Formula, Symmetry, System, Functional, Remark, ε(0/+1) − Ev [eV]
Sr3Al2WO9, P-3m1, Si on W's site, ML-hybrid DFT (HSE06), further charges may be stable, 0.75